Predictions of a model fitted to DFT for known or invented materials

[ML-r2SCAN with HSE06's shift] B0.48Si0.39Te0.13Ox glass (remark: a learned potential made the glass; this method failed a lab check): estimated optical gap E_opt from Tauc extrapolation = 4.87 eV
[ML-r2SCAN+U] La4Y6Mn10O25(1 0 1) surface (P4bm): VBM depth below vacuum = 3.94 eV
[ML-DFT-r2SCAN] Be6GaSi3O13 (P1) (remark: without LO-TO splitting): highest-frequency Γ mode without LO–TO splitting = 1087 cm^-1
[ML-r2SCAN+rVV10 with HSE06 band edges] single-layer Bi2Te3 in contact with Hf (0001) (remark: this method failed a lab check): Schottky barrier Φ_n = -0.67 eV
[ML-r2SCAN+rVV10] K(H2Se)(SeH) (Cmc21): estimated band gap E_g = 3.64 eV
[ML-DFT-r2SCAN] LaCaZn2Ge2 (P-3m1): ħω_p = 2.95 eV
[ML-r2SCAN+rVV10] K2CdSiSe4 (Fddd): m_h* = 1.41 m_0
[ML-DFT-r2SCAN] Ba3Mg3Zr2SnS2O10(0001) surface (P3): VBM depth below vacuum = 3.82 eV